CaGd2BeO5 (space group Pna2_1) by ML-r2SCANh → predicted band gap 5.1 eV
Ag3Ni4BiTi8Sn24 (space group R3) by ML-r²SCAN → predicted band gap 0.0 eV
RaSr3Mn4O12 (space group P4/nmm) by ML-r2SCAN+U → predicted band gap 0.7 eV
AcCu2Al5 (space group Immm) by ML-PBEsol → predicted band gap 0.0 eV